Estimates, from a fitted model

Columns: ML-estimated bulk modulus [GPa]; ML-estimated thermal conductivity [W m⁻¹ K⁻¹]; ML-estimated Debye temperature [K]
SrH4MoO6 37.7 1.59 330
CrB0.9Fe0.1 261 22.5 820
Cd2Mn3Se8 56 1.50 200
ZrAu2 (space group Fd-3m) 157 8.2 220
Au0.38Pd0.62Te2 58 10.8 190
As2PY 70 5.0 300
N26O16 7.8 3.17 200
FeSrSbF 60 2.43 270
V1.13Te1.2Se0.8 40.9 2.85 180
Ir2Li 199 22.8 280
Pb1.6Ru0.4 53 8.6 130
VIrIn 171 4.96 270
Mn0.04Fe0.96Te0.92 33.6 2.88 190
EuN6O10 20.8 2.09 240
MnK2Br4 16.8 0.97 160
cesium magnesium fluoride (CsMgF3) 44.4 2.28 320